Surrogate-model predictions (not simulated directly).

ML-DFT-r2SCAN run on tetragonal La2Be2GeO7 (P-42_1m) finished: ε_s = 12
ML-PBEsol+U run on Sr6RuO8 (Fm-3m) finished: ε_s = 15
ML-r²SCANh run on orthorhombic ZrSn15O32 (Fmmm) finished: ε_s = 12
ML-r²SCAN and HSE06 run on triclinic Ho2CuSi4O12 (P-1) finished: ε_s = 7
ML-DFT-r2SCAN run on palmierite-type Ba3(VO4)2 finished: ε_s = 20
ML-DFT-r2SCAN run on monoclinic GdAg(CO3)2 (C2/c) finished: ε_s = 9
ML-DFT-r2SCAN run on cubic Li6MgI8 (Fm-3m) finished: ε_s = 14
ML-r²SCAN and r²SCAN+rVV10 run on triclinic C4H12BaNaO12Sr (P1) finished: ε_s = 5.8
ML-B3LYP run on monoclinic ZrTiO3 (C2) finished: ε_s = 19
ML-r²SCAN and r²SCAN+rVV10 run on tetragonal Cs2PtBr4 (P4/mmm) finished: ε_s = 4.5
ML-r²SCAN and r²SCAN+rVV10 run on hexagonal MnZrS3 (P6_3) finished: ε_s = 23
ML-DFT-r2SCAN run on Ba6Ca3CdHg2Te12 (P-1) finished: ε_s = 16
ML-r²SCANh run on monoclinic Ca2Tm3As3TeS (Cm) finished: ε_s = 18
ML-PBE0 run on monoclinic KAsOF4 (P2_1/c) finished: ε_s = 5.2
ML-r²SCAN and HSE06 run on monoclinic Fe4Se3S3O24 (P2_1/c) finished: ε_s = 9
ML-DFT-r2SCAN run on rhombohedral Ba6YSc(BO3)6 (R-3) finished: ε_s = 12